Estimated by a model fitted to DFT

According to estimated HSE06, one H atom in an interstitial position immediately neighbouring substitutional Be on the Zn site in wurtzite ZnO has a binding energy, neutral complex from neutral partners of 0.42 eV.
At the ML-predicted r2SCAN level, Ba atom at an interstitial site, q = +2 in tetragonal SrTiO3 shows a rate-limiting migration barrier of 1.53 eV.
According to ML-estimated HSE06, the -1 state of S substituting C and migrating via a C vacancy in 3C-SiC has a kinetic barrier to long-range diffusion of 3.87 eV.
At the ML-HSE06 level, Si on N's site next to Sn on Si's site in beta-Si3N4 shows a binding energy (positive if they attract) (Fermi level at the conduction band's bottom) of 0.51 eV.
At the estimated HSE06 level, substitutional Cd on the Ga sublattice diffusing with a Ga vacancy in the -4 charge state in GaAs in F-43m (zinc-blende) shows a hopping barrier for long-range diffusion of 2.07 eV.
At the surrogate HSE06 level, N_i in charge state +1 in ZrO2 in P21/c (monoclinic) shows a migration barrier of 2.44 eV.
At the surrogate HSE06 level, nitrogen at an oxygen site beside nitrogen at an oxygen site in monoclinic HfO2 (remark: shallow levels aren't counted) shows a ε(+6/+4) above the valence band maximum of 0.49 eV.
According to ML-estimated HSE06, the 1NN complex of H at an interstitial site with a single Zr atom replacing Ca in fluorite CaF2 (remark: shallow levels aren't counted) has a CBM-referenced depth of ε(+3/+1) of 5.02 eV.
According to ML-predicted HSE06, the I_N-Sc_Ga complex in wurtzite GaN has a binding energy (attraction positive) for I_N(+2) + Sc_Ga(0) → I_N–Sc_Ga(+2) of 0.24 eV.
At the surrogate HSE06 level, Na occupying one B site directly beside substitutional Zr on the B site in BN in F-43m shows a pair binding energy at total charge -1 of 1.88 eV.
According to surrogate r2SCAN, As on the O site paired with a O vacancy in charge state -1 in LiTaO3 in R3c (rhombohedral) has a long-range migration barrier of 3.92 eV.
At the ML-r2SCAN level, B on the Ga site paired with a Ga vacancy in the -3 charge state in GaP in F-43m (zinc-blende) shows a hopping barrier for long-range diffusion of 2.33 eV.
At the estimated r2SCAN level, vacancy-mediated Cd_Sc (V_Sc partner) [-3] in bixbyite Sc2O3 shows a long-range migration barrier of 2.41 eV.
According to ML-HSE06, a single Na interstitial next to a vacant N site in wurtzite AlN has an energy lowering upon pairing, v_N(-2) + Na_i(+1) + e⁻ → v_N–Na_i(-2) of 2.83 eV.
At the ML-estimated HSE06 level, the Fe_Mg-Sc_Mg complex in periclase (MgO) shows an energy gain upon Fe_Mg(0) + Sc_Mg(+1) → Fe_Mg–Sc_Mg(+1) of 0.1 eV.
At the ML-predicted r2SCAN level, Ru_N–V_N pair in TiN (rock-salt) shows an energy barrier for diffusion (excluding formation) of 3.69 eV.